# A fitted model's guesses for materials that may not exist (not calculations)

ML-DFT-r2SCAN predicts that amorphous SiO2/HfO2 with an oxide layer of 50% Ho and 50% Dy (remark: a learned potential made the glass; this method failed a lab check; the HfO2 is largely crystalline) has a shift in threshold voltage of -0.361 V. ML-DFT-r2SCAN gives monoclinic Ti2FeNiSn2 (#10) a formation energy from the elements of -0.30 eV atom⁻¹.